ML estimates for known or invented materials

At the ML-r²SCAN with HSE06's shift level, amorphous Sb oxynitride with 16% N (remark: a learned potential made the glass; this method failed a lab check) shows a predicted Tauc gap of 3.1 eV.
According to ML-r2SCAN meta-GGA, triclinic intermetallic Ta5Sn4Rh (P-1) has a bulk modulus of 143 GPa.
At the ML-r2SCAN meta-GGA level, an amorphous SiO2–HfO2 dielectric stack incorporating a layer of Nd–Sr–O with cation fractions of 75% Nd and 25% Sr (remark: a learned potential made the glass; this method failed a lab check; the HfO2 is largely crystalline) shows a threshold shift of -0.77 V.
According to ML-r²SCAN+U, trigonal lithium europium calcium fluoride (LiEuCaF6) (P-31c) has a hole mass of 21 m_e.
According to ML-HSE06 + SOC, the junction between GaAsSb (Sb content 68.75%) and In0.75Ga0.25As0.875P0.125 grown on Zn0.125Cd0.875Se(001) (remark: this method failed a lab check) has an electron barrier from the first layer into the second of -0.5 eV.
According to ML-r2SCAN meta-GGA, the (100) surface of Ta2Fe3Ge (Amm2) has a surface energy of 2.5 J/m².
According to ML-r²SCAN+rVV10, amorphous Ba61Al39 oxynitride with 40% N (remark: a learned potential made the glass) has a formation energy of -2.2 eV/atom.
At the ML-r²SCAN with HSE06 band edges level, a Na self-interstitial (Na_{i}) in tetragonal NaMnO2 (sodium manganese(III) oxide) (I41/amd) (in the growth that favours it most) (remark: further charges may be stable) shows a formation energy with Fermi level in mid gap of 2.5 eV.
According to ML-r2SCAN meta-GGA, monoclinic K2Li8CeUTeO13 (Cc) has a mean lattice thermal conductivity with one isotope of each element at 300 K by the Boltzmann equation in r2SCAN of 2.0 W/(m K).
At the ML-r²SCAN with HSE06's shift level, amorphous Ta58Ni21Ti21 oxide (remark: a learned potential made the glass; this method failed a lab check) shows a predicted Tauc gap of 4.3 eV.
At the ML-r2SCAN meta-GGA level, orthorhombic SrMgB2O5 (Pbca) shows a shear modulus of 43 GPa.
According to ML-HSE06 hybrid DFT, N substituting for O (N_{O}) in tetragonal barium hafnium oxide (Ba2HfO4) (I4/mmm) (remark: further charges may be stable) has a transition level above valence band (+1/0) of 1.4 eV.
At the ML model of a dielectric-dependent hybrid + SOC level, the junction between SrZrO3 and BaGeO3 grown on GdScO3(001) (remark: this method failed a lab check) shows a hole barrier from the first layer into the second of -0.5 eV.
According to ML-r²SCAN with HSE06 band edges, YIr2 in contact with β-Ga2O3(-201) (remark: this method failed a lab check) has an electron barrier of 0.0 eV.
At the ML-r²SCAN+rVV10 with HSE06 band edges level, rock-salt CdO(100) deposited on cubic SiC2N4(100), fit 2 shows a valence offset (film less substrate) of 0.1 eV.
At the ML-r²SCAN+rVV10 level, cubic Xe(110) deposited on rhombohedral KDyS2(10-14) (remark: this method failed a lab check) shows a work of separation of 0.1 J/m².
According to ML-r²SCAN+rVV10, tetragonal ZrH2(101) deposited on rhombohedral LaAlO3(01-12) (remark: this method failed a lab check) has a work of separation of 1.3 J/m².
At the ML model of a dielectric-dependent hybrid + SOC level, the junction between β-(Al0.75In0.25)2O3 and β-(Y0.25Ga0.75)2O3 grown on β-Al0.5Ga1.5O3(−201) (remark: this method failed a lab check) shows an electron barrier from the first layer into the second of -0.5 eV.
According to ML-r2SCAN meta-GGA, monoclinic holmium indium nickel germanide (HoIn2Ni3Ge4) (C2/m) has a resistivity at 300 K of 28 μΩ cm.
According to ML-r2SCAN meta-GGA, hexagonal AlCd2B2RhO8 (P63mc) has a mean electron mass of 0.6 electron masses.
At the ML-r2SCAN meta-GGA level, the a-ZrO2–Nb3Mo interface (remark: a learned potential made the glass) shows a unrelaxed work of separation of 3.3 J/m².
According to ML-r²SCAN+rVV10 with HSE06 band edges, a Li-on-As antisite defect (Li_{As}) in hexagonal sodium lithium arsenide (Na2LiAs) (P63/mmc) (in the growth that favours it most) (remark: further charges may be stable) has a formation energy with Fermi level in mid gap of 1.6 eV.
According to ML-r2SCAN meta-GGA, tetragonal intermetallic MgIn2Ga (I4/mcm) has a mean linear thermal expansion at 300 K of 24 ppm/K.
According to ML-r²SCAN+rVV10, orthorhombic manganese silver phosphide (Mn3AgP) (Pnma) has a predicted band gap of 0.0 eV.